Compound & Symmetry & Method & Room-temperature resistivity [uOhm cm] \\
\hline
SrAlZnAu$_{2}$ & No. 119 & ML-r2SCAN meta-GGA & 19 \\
VSnSb & P-6m2 & ML-r2SCAN meta-GGA & 63 \\